# ML estimates for materials that may not exist (not simulated directly)

ML-r²SCAN+rVV10 with HSE06 band edges run on Zr-terminated SrZrO₃(010) with a Nb(110) overlayer finished: electron barrier = 1.31 eV